Q: What does ML-DFT-r2SCAN give for the (001) surface plane of BaNdAlO4 (space group P212121) (from the bulk band edges) (remark: 4f levels left out)?
A: The E_vac − E_VBM is 4.59 eV.

Q: What does ML-r2SCAN+rVV10 give for the (001) surface of AlSe2 (space group C2/m) (from the bulk band edges)?
A: The E_vac − E_VBM is 5.60 eV.

Q: What does ML-DFT-r2SCAN give for the (110) surface plane of Rb3CuPb4 (space group Pmmn) (from the bulk band edges)?
A: The E_vac − E_VBM is 2.20 eV.

Q: What does ML-DFT-HSE06 give for the (010) surface plane of CsSr3PaPbO8 (space group P-1) (from the bulk band edges)?
A: The E_vac − E_VBM is 4.91 eV.

Task: estimate the ML-DFT-r2SCAN result for the (010) surface plane of SrBe2Se3 (space group Cc) (from the bulk band edges).
Answer: E_vac − E_VBM 5.16 eV

Task: estimate the ML-r2SCAN+rVV10 result for the (0001) surface plane of ordered BeTe0.5Se0.5 (space group R3m) (from the bulk band edges).
Answer: E_vac − E_VBM 5.66 eV

Task: estimate the ML-r2SCAN+U result for the (100) surface plane of FeVSi2O6 (space group C2/c) (from the bulk band edges).
Answer: E_vac − E_VBM 4.17 eV

Q: What does ML-DFT-HSE06 give for the (101) surface of SrP4Br2 (space group Pnma) (from the bulk band edges)?
A: The E_vac − E_VBM is 6.28 eV.

Q: What does ML-DFT-HSE06 give for the (001) surface plane of Zn9O8F2 (space group P-4m2) (from the bulk band edges)?
A: The E_vac − E_VBM is 8.55 eV.

Q: What does ML-r2SCAN+rVV10 give for the (110) surface plane of NaCaAlAs2 (space group Cmc21) (from the bulk band edges)?
A: The E_vac − E_VBM is 3.70 eV.

Q: What does ML-DFT-HSE06 give for the (001) surface plane of Fe2MoO6 (space group C2/c) (from the bulk band edges)?
A: The E_vac − E_VBM is 8.36 eV.

Task: estimate the ML-DFT-r2SCAN result for the (01-15) surface of YAgOS (space group R-3m) (from the bulk band edges).
Answer: E_vac − E_VBM 5.21 eV

Q: What does ML-r2SCAN+rVV10 give for the (210) surface plane of Sn2GeS3O10 (space group P42/mbc) (from the bulk band edges)?
A: The E_vac − E_VBM is 6.40 eV.

Q: What does ML-DFT-HSE06 give for the (111) surface plane of K4Rb2PdPt2 (space group Fm-3m) (from the bulk band edges)?
A: The E_vac − E_VBM is 2.33 eV.

Q: What does ML-DFT-HSE06 give for the (010) surface plane of Hg2ZnSe2S (space group Cmc21) (from the bulk band edges)?
A: The E_vac − E_VBM is 6.02 eV.

Q: What does ML-DFT-HSE06 give for the (100) surface plane of As2P (space group P1) (from the bulk band edges)?
A: The E_vac − E_VBM is 5.18 eV.

Task: estimate the ML-r2SCAN+rVV10 result for the (0001) surface plane of Rb8SnHg4Ge3Te16 (space group P-3) (from the bulk band edges).
Answer: E_vac − E_VBM 4.47 eV

Task: estimate the ML-DFT-HSE06 result for the (1-21) surface of Sr2Li6Hf4Si6O25 (space group P-1) (from the bulk band edges).
Answer: E_vac − E_VBM 7.95 eV

Task: estimate the ML-DFT-r2SCAN result for the (013) surface plane of ZnInScO4 (space group Cmcm) (from the bulk band edges).
Answer: E_vac − E_VBM 6.05 eV

Q: What does ML-DFT-r2SCAN give for the (010) surface of Ag3O2(CO3)2 (space group P21/c) (from the bulk band edges)?
A: The E_vac − E_VBM is 6.97 eV.

Task: estimate the ML-r2SCAN+rVV10 result for the (331) surface plane of Rb2Se (space group Fm-3m) (from the bulk band edges).
Answer: E_vac − E_VBM 3.58 eV

Q: What does ML-DFT-r2SCAN give for the (11-20) surface plane of Be3ReH7 (space group P63/mmc) (from the bulk band edges)?
A: The E_vac − E_VBM is 5.55 eV.

Task: estimate the ML-DFT-r2SCAN result for the (10-14) surface plane of SrBeZn8O10 (space group R-3m) (from the bulk band edges).
Answer: E_vac − E_VBM 5.08 eV

Q: What does ML-DFT-r2SCAN give for the (010) surface plane of Mg2ZnSeS2 (space group Cmc21) (from the bulk band edges)?
A: The E_vac − E_VBM is 6.64 eV.

Task: estimate the ML-DFT-HSE06 result for the (11-1) surface plane of LaScBAu2O7 (space group P1) (from the bulk band edges).
Answer: E_vac − E_VBM 6.27 eV

Q: What does ML-DFT-r2SCAN give for the (31-1) surface plane of ordered Rb0.5Li0.5F (space group C2/c) (from the bulk band edges)?
A: The E_vac − E_VBM is 7.32 eV.

Q: What does ML-DFT-r2SCAN give for the (210) surface plane of Na4MoO5 (space group P-1) (from the bulk band edges)?
A: The E_vac − E_VBM is 5.03 eV.

Task: estimate the ML-DFT-HSE06 result for the (210) surface plane of BiCuMgS3 (space group P21/m) (from the bulk band edges).
Answer: E_vac − E_VBM 4.93 eV

Task: estimate the ML-r2SCAN+rVV10 result for the (120) surface plane of Ca4Gd2Br7Cl7 (space group P2) (from the bulk band edges).
Answer: E_vac − E_VBM 7.65 eV

Q: What does ML-DFT-HSE06 give for the (11-20) surface plane of LiLuO2 (space group R-3m) (from the bulk band edges)?
A: The E_vac − E_VBM is 5.69 eV.

Task: estimate the ML-DFT-HSE06 result for the (120) surface plane of Gd2Bi4O9 (space group I4/m) (from the bulk band edges).
Answer: E_vac − E_VBM 5.28 eV

Task: estimate the ML-r2SCAN+rVV10 result for the (10-3) surface plane of Ag3TmCl6 (space group P21/c) (from the bulk band edges) (remark: 4f levels left out).
Answer: E_vac − E_VBM 7.01 eV